Estimated by a model fitted to DFT

We ran surrogate r²SCAN+rVV10 on Sr(001) deposited on TaB(111) (CrB structure) (remark: this method has passed no lab check, and failed one on pairs that react) and found that its interfacial cleavage energy is 1.84 J/m². When P42/mnm RuO2(100) on Pnnm RuSb2(110) is calculated with surrogate r²SCAN+rVV10 (remark: this method failed a lab check: work of separation), the work of separation (WoS) is 1.9 J/m². When P4/mmm MnPd(101) on P63/mcm Zr5Al3C(10-11) is calculated with surrogate r²SCAN+rVV10, the work of separation (WoS) is 3.22 J/m². When Tl(0001) on ZrO2(001) (baddeleyite structure) is calculated with surrogate r²SCAN+rVV10 (remark: this method failed a lab check: a work of adhesion's change between two substrates), the interfacial cleavage energy is 0.49 J/m². We ran surrogate r²SCAN+rVV10 on R-3m Bi(01-12) on I41/amd WB(001) and found that its work of separation (WoS) is 1.63 J/m². When an Er(10-10)/Au(100) junction is calculated with surrogate r²SCAN+rVV10, the work of separation (WoS) is 3.62 J/m². We ran surrogate r²SCAN+rVV10 on a WSi2(001)/PdCu3(100) junction and found that its work of separation (WoS) is 3.91 J/m². When a CoSi2(110)/NiBr2(0001) junction is calculated with surrogate r²SCAN+rVV10 (remark: this method failed a lab check: work of separation), the work of separation (WoS) is 0.37 J/m². We ran surrogate r²SCAN+rVV10 on Au(001) deposited on HfN(110) (rock salt structure) (remark: this method has passed no lab check, and failed one on pairs that react) and found that its interfacial cleavage energy is 3.05 J/m². We ran surrogate r²SCAN+rVV10 on a Pa(101)/TiSi(001) junction and found that its work of separation (WoS) is 3.58 J/m². We ran surrogate r²SCAN+rVV10 on a TaS3(10-2)/ScAlCO(01-12) junction (remark: this method failed a lab check: work of separation) and found that its work of separation (WoS) is 0.89 J/m². We ran surrogate r²SCAN+rVV10 on a Ba2OTe(001)/NaLuS2(0001) junction and found that its work of separation (WoS) is 0.4 J/m². When an Ag3PS4(100)/BiF3(010) junction is calculated with surrogate r²SCAN+rVV10, the work of separation (WoS) is 0.36 J/m². When a Mo(111)/Ni3Sn4(20-1) junction is calculated with surrogate r²SCAN+rVV10, the work of separation (WoS) is 3.36 J/m². We ran surrogate r²SCAN+rVV10 on Pm-3m HoHg(111) on Pm-3m TbZn(111) and found that its work of separation (WoS) is 2.89 J/m². We ran surrogate r²SCAN+rVV10 on V(110) deposited on Na2O(111) (antifluorite structure) (remark: this method failed a lab check: a work of adhesion's change between two substrates) and found that its interfacial cleavage energy is 0.45 J/m². We ran surrogate r²SCAN+rVV10 on I4/mmm In(110) on R-3m Y2C(10-14) and found that its work of separation (WoS) is 1.81 J/m². When P-3m1 PtSe2(0001) on P-6m2 TaN(11-20) is calculated with surrogate r²SCAN+rVV10, the work of separation (WoS) is 1.6 J/m². We ran surrogate r²SCAN+rVV10 on a Co2MnAl(100)/monoclinic MoO2(010) junction and found that its work of separation (WoS) is 2.9 J/m². We ran surrogate r²SCAN+rVV10 on Pm-3m TiRu(110) on Immm Nb3B4(001) and found that its work of separation (WoS) is 4.46 J/m². We ran surrogate r²SCAN+rVV10 on Fm-3m Ag(110) on P4/mbm Hf3Ge2(110) and found that its work of separation (WoS) is 2.78 J/m². When a TbHg(110)/Zr2Si(211) junction is calculated with surrogate r²SCAN+rVV10, the work of separation (WoS) is 2.52 J/m². We ran surrogate r²SCAN+rVV10 on Pmc21 AlGaN2(010) [wurtzite (10-10)] on Pnma GdAlO3(110) and found that its work of separation (WoS) is 2.16 J/m². When a Nb2Se9(001)/BiOF(001) junction is calculated with surrogate r²SCAN+rVV10, the work of separation (WoS) is 0.2 J/m². When Ce(111) deposited on In2O3(0001) (corundum structure) is calculated with surrogate r²SCAN+rVV10 (remark: this method failed a lab check: a work of adhesion's change between two substrates), the interfacial cleavage energy is 2.99 J/m². When I41md NbP(001) on R-3m Th3N4(0001) is calculated with surrogate r²SCAN+rVV10 (remark: this method failed a lab check: work of separation), the work of separation (WoS) is 3.1 J/m². When a PtO2(100)/GaS(0001) junction is calculated with surrogate r²SCAN+rVV10, the work of separation (WoS) is 0.37 J/m². When I4/mmm MoSi2(101) on P-3m1 SrMg2Bi2(0001) is calculated with surrogate r²SCAN+rVV10 (remark: this method failed a lab check: work of separation), the work of separation (WoS) is 1.41 J/m². We ran surrogate r²SCAN+rVV10 on a SrN2O6(100)/Sr2TiO4(001) junction and found that its work of separation (WoS) is 0.44 J/m². We ran surrogate r²SCAN+rVV10 on a TiAl(001)/Ni3P(100) junction and found that its work of separation (WoS) is 4.72 J/m². We ran surrogate r²SCAN+rVV10 on a Sr3SnO(100)/BiGaO3(100) junction (remark: this method failed a lab check: work of separation) and found that its work of separation (WoS) is 2.09 J/m². When a Ti3Ge(110)/Nb(100) junction is calculated with surrogate r²SCAN+rVV10, the work of separation (WoS) is 3.64 J/m².